Estimates, from a fitted model

# ML-estimated high-frequency permittivity; ML-estimated band gap [electron volts]; ML-estimated room-temperature thermal conductivity [W m⁻¹ K⁻¹]; ML-estimated volume per atom V₀ [Å^3]
MgFe2Se4 (space group Fd-3m), 9.4, 0.61, 2.45, 21.5
CsRb2PdI7 (cesium rubidium palladium iodide), 5.1, 1.1, 0.439, 43.1
Rb3W2I3Cl12, 3.90, 1.8, 0.67, 31.6
Zr0.7Y0.3O1.9 (space group Fm-3m), 4.56, 4.9, 2.46, 12.16
Zn0.71Mn0.29Te (zinc manganese telluride) (space group F-43m), 7.1, 2.2, 3.88, 29.0
La2Ga2Fe2O9 (lanthanum gallium iron oxide), 4.38, 2.4, 4.00, 12.65
Cd2CuSe3O9, 3.60, 3.1, 1.92, 14.41
Cs0.3K0.7I, 2.69, 5.8, 1.22, 47.4